Machine-learning estimates, not calculations

P-3m1 ZrS2(0001) on P-3m1 CaMg2As2(0001) by estimated r2SCAN+rVV10 => work of separation (WoS) 0.52 J m-2
body-centered cubic W (110)/orthorhombic CoAsS (010) by estimated r2SCAN+rVV10 (remark: this method failed a lab check: work of separation) => work of separation (WoS) 2.93 J m-2
tetragonal FePd (001)/cubic Si (100) by estimated r2SCAN+rVV10 (remark: this method failed a lab check: work of separation) => work of separation (WoS) 4.59 J m-2
cubic HfC (100)/cubic Rb₂TeCl₆ (100) by estimated r2SCAN+rVV10 (remark: this method failed a lab check: work of separation) => work of separation (WoS) 0.3 J m-2
hexagonal MoC (101̄1)/orthorhombic MgB₄ (100) by estimated r2SCAN+rVV10 (remark: this method failed a lab check: work of separation) => work of separation (WoS) 3.11 J m-2
rhombohedral RbDyS₂ (0001)/tetragonal CuInSe₂ (101) by estimated r2SCAN+rVV10 => work of separation (WoS) 0.29 J m-2
monoclinic TiO (201)/tetragonal WSi₂ (101) by estimated r2SCAN+rVV10 => work of separation (WoS) 2.84 J m-2
rhombohedral LaAlO₃ (112̄0)/t-ZrO₂ (001) by estimated r2SCAN+rVV10 => work of separation (WoS) 1.63 J m-2
Fd-3m HfMo2(110) on P6/mmm YB2(10-11) by estimated r2SCAN+rVV10 => work of separation (WoS) 3.58 J m-2
tetragonal Ti₅Te₄ (100)/hexagonal TlInS₂ (0001) by estimated r2SCAN+rVV10 (remark: this method failed a lab check: work of separation) => work of separation (WoS) 0.5 J m-2
MAX-phase Zr₂InN (0001)/orthorhombic FeAl₆ (100) by estimated r2SCAN+rVV10 => work of separation (WoS) 3.34 J m-2
hexagonal ScB₂ (112̄0)/trigonal SrMg₂As₂ (101̄1) by estimated r2SCAN+rVV10 (remark: this method failed a lab check: work of separation) => work of separation (WoS) 1.41 J m-2
trigonal SrMg₂As₂ (0001)/hexagonal PbI₂ (0001) [4H polytype] by estimated r2SCAN+rVV10 => work of separation (WoS) 0.28 J m-2
Pm-3m PaIr3(111) on I4/mcm CuAl2(110) by estimated r2SCAN+rVV10 => work of separation (WoS) 3.88 J m-2
cubic SrHg (100)/tetragonal InGaSb₂ (001) [zincblende (100)] by estimated r2SCAN+rVV10 (remark: this method failed a lab check: work of separation) => work of separation (WoS) 1.52 J m-2
tetragonal Nb₄O₅ (100)/orthorhombic HfSi (001) by estimated r2SCAN+rVV10 => work of separation (WoS) 2.9 J m-2
WC-type ZrTe (101̄0)/tetragonal TiAl (001) by estimated r2SCAN+rVV10 => work of separation (WoS) 2.31 J m-2
Fe2P-type Pd₂Si (112̄1)/face-centered cubic Pt (111) by estimated r2SCAN+rVV10 => work of separation (WoS) 3.9 J m-2
TiAl3-type NbGa₃ (112)/orthorhombic Sr₂Sn (001) by estimated r2SCAN+rVV10 (remark: this method failed a lab check: work of separation) => work of separation (WoS) 1.59 J m-2
hexagonal Ru (101̄1)/face-centered cubic Pd (100) by estimated r2SCAN+rVV10 => work of separation (WoS) 4.7 J m-2
Pm-3m RuAl(100) on I4/m Ti5Te4(100) by estimated r2SCAN+rVV10 => work of separation (WoS) 3.25 J m-2
R-3m B6As(01-12) on P63/mmc MoTe2(0001) by estimated r2SCAN+rVV10 => work of separation (WoS) 0.49 J m-2
Fm-3m Pt(110) on Cmcm NiB(111) by estimated r2SCAN+rVV10 => work of separation (WoS) 4.06 J m-2
tetragonal CoPt (001)/monoclinic Ba₂TiO₄ (001) by estimated r2SCAN+rVV10 (remark: this method failed a lab check: work of separation) => work of separation (WoS) 0.49 J m-2
cubic YPt₃ (111)/rhombohedral La₄Ti₃O₁₂ (0001) by estimated r2SCAN+rVV10 (remark: this method failed a lab check: work of separation) => work of separation (WoS) 2.09 J m-2
I4/mmm Gd2BiO2(001) on P4/mbm V3B2(201) by estimated r2SCAN+rVV10 => work of separation (WoS) 2.71 J m-2
cubic ScPt (110)/orthorhombic Ir₂Si (100) by estimated r2SCAN+rVV10 => work of separation (WoS) 3.95 J m-2
MoSi-terminated A15-structured Mo₃Si (001)/Ce (111) interface by estimated r2SCAN+rVV10 (remark: this method has passed no lab check, and failed one on pairs that react) => interfacial cleavage energy 3.18 J m-2
cubic LuRh₂ (110)/tetragonal NiSi₃P₄ (102) by estimated r2SCAN+rVV10 (remark: this method failed a lab check: work of separation) => work of separation (WoS) 3.21 J m-2
tetragonal Ta₄N₅ (001)/orthorhombic InI (010) by estimated r2SCAN+rVV10 (remark: this method failed a lab check: work of separation) => work of separation (WoS) 0.89 J m-2
orthorhombic YSi (010)/trigonal Mg₃Sb₂ (011̄1) by estimated r2SCAN+rVV10 (remark: this method failed a lab check: work of separation) => work of separation (WoS) 1.04 J m-2
anosovite-type Ta₃N₅ (110)/TiO₂ (112) (I4₁/amd) by estimated r2SCAN+rVV10 => work of separation (WoS) 1.31 J m-2